Values estimated by a neural network for materials that may not exist (not first-principles results)

formula & symmetry & method & result \\
\hline
V₂OC & R3̄m & ML-DFT (r2SCAN) & crystal binding energy relative to isolated atoms 6.2 eV/atom \\
Mo₃Tc₄V₄Be₃Sc₄ & P3m1 & ML-DFT (r2SCAN) & Young's modulus of elasticity 162 GPa \\
V₂Sc₃Ge₃ & P312 & ML-DFT (r2SCAN) & N(E_F) including spin-orbit coupling 0.38 per eV per atom \\
rubidium metaphosphate & P1̄ & ML-r²SCAN shifted to the HSE06 gap & refractive index n (λ = 589 nm) 1.5 \\